# Machine-learning estimates for materials that may not exist (not simulated directly)

Compound  Symmetry  System  Theory  Isotopically pure lattice thermal conductivity [W/(m·K)]
MgV4O9  P4/n  at 300 K  ML-r2SCAN+U  3.06